These calculated values have been blurred a little, so none is exact.

For the transition level below conduction band (0/-1) of the Ti(Ga)–Zn(Ga) complex in monoclinic Ga₂O₃, approximate HSE06 yields -0.20 eV.
Approximate HSE06 puts the transition level below conduction band (+4/+3) for the Va(O)–Va(O) complex in monoclinic ZrO₂ (P2₁/c) at 2.0 eV.
Q: What is the approximate HSE06 transition level below conduction band (0/-1) for the N(O)–Sr(Zr) complex in monoclinic ZrO₂ (P2₁/c) (remark: N_O–Sr_Zr(0) has rearranged away from the named sites; the host may rearrange around N_O–Sr_Zr(0))? A: 2.80 eV.
Based on approximate HSE06, the transition level below conduction band (0/-1) for F(O) in ordered Hf₀.₅Zr₀.₅O₂ (Pc, ordered arrangement of the alloy atoms) is estimated at about 0.22 eV.
Using approximate HSE06, we find that the transition level below conduction band (0/-1) for the Ti(Mg)–Hᵢ complex in rock-salt MgO is 1.44 eV.
